Estimated by a model fitted to DFT

formula	space group	system	theory	result
polar orthorhombic hafnia	Pca2_1	Hf-site W neighboring Cr in an interstitial position	ML-hybrid DFT (HSE06)	E_bind (energy cost of separating the pair) for W(Hf)⁺¹ + Cr(i)⁺¹ -> (W(Hf)–Cr(i))⁺² 0.55 eV
gallium(III) nitride (GaN)	-	N-site S neighboring Co in an interstitial position	ML-predicted hybrid DFT (HSE06)	E_bind (energy cost of separating the pair) for S(N)⁺¹ + Co(i)⁺² -> (S(N)–Co(i))⁺³ -1.28 eV
zincblende silicon carbide	-	Si-site Pd neighboring C-site Pt	estimated hybrid DFT (HSE06)	E_bind (energy cost of separating the pair) for Pd(Si)⁰ + Pt(C)⁺¹ -> (Pd(Si)–Pt(C))⁺¹ 2.56 eV
zinc-blende InP	F-43m	Ga on P's site next to interstitial Cr	estimated hybrid DFT (HSE06)	E_bind (energy cost of separating the pair) for Ga(P)⁰ + Cr(i)⁺¹ -> (Ga(P)–Cr(i))⁺¹ 1.03 eV
sapphire (aluminum oxide)	-	Al-site Li neighboring Al-site Zr	estimated hybrid DFT (HSE06)	E_bind (energy cost of separating the pair) for Li(Al)⁻¹ + Zr(Al)⁺¹ -> (Li(Al)–Zr(Al))⁰ 0.95 eV
aluminum nitride (AlN)	-	N-site As neighboring N-site Ga	surrogate hybrid DFT (HSE06)	E_bind (energy cost of separating the pair) for As(N)⁺¹ + Ga(N)⁺³ -> (As(N)–Ga(N))⁺⁴ 0.8 eV
carbon (C)	Fd-3m	Cl on a lattice site neighboring F on a lattice site	surrogate hybrid DFT (HSE06)	E_bind (energy cost of separating the pair) for Cl(C)⁺¹ + F(C)⁺¹ -> (Cl(C)–F(C))⁺² 5.26 eV
cubic indium(III) oxide	-	O-site Br neighboring In-site Na	estimated hybrid DFT (HSE06)	E_bind (energy cost of separating the pair) for neutral defects 3.45 eV
ordered Hf0.5Zr0.5O2	Pc	Zr-site La neighboring a vacancy on the Zr sublattice, ordered alloy	surrogate hybrid DFT (HSE06)	E_bind (energy cost of separating the pair) for La(Zr)⁻¹ + V(Zr)⁻² -> (La(Zr)–V(Zr))⁻³ 0.52 eV
hexagonal boron nitride	-	N-site C neighboring K in an interstitial position	ML-estimated hybrid DFT (HSE06)	E_bind (energy cost of separating the pair) for Fermi energy at the conduction band edge 0.99 eV